GeBr$_2$F$_{10}$ (P2$_1$/c) by ML-r2SCAN and r2SCAN+rVV10 => static dielectric constant 5.3
In$_3$PTe$_3$ (Cm) by ML-r2SCAN and r2SCAN+rVV10 => static dielectric constant 15
C$_{14}$H$_{14}$N$_2$S$_3$ (P$\bar{1}$) by ML-r2SCAN and r2SCAN+rVV10 => static dielectric constant 4.3
GaLuO$_3$ (Pnma) by ML-HSEsol => static dielectric constant 19
MnThO$_4$ (Imma) by ML-r2SCAN+U and HSE06 => static dielectric constant 26
Cd3MgS4 (I-42m) by ML-r2SCAN and r2SCAN+rVV10 => static dielectric constant 8
Ag$_2$NiF$_4$ (Pbam) by ML-r2SCAN+U and HSE06 => static dielectric constant 8
sulfate of potash magnesia (P2$_1$3) by ML-hybrid DFT (HSE06) => static dielectric constant 7
In$_2$AlAsSe$_3$ (Cm) by ML-r2SCAN and r2SCAN+rVV10 => static dielectric constant 11
H$_6$C$_2$N (P6$_3$/mmc) by ML-DFT (r2SCAN) => static dielectric constant 4.0
SrAg2TiO4 (I222) by ML-DFT (r2SCAN) => static dielectric constant 15
SeO$_2$Cl (P1) by ML-r2SCAN+rVV10 and HSE06 => static dielectric constant 7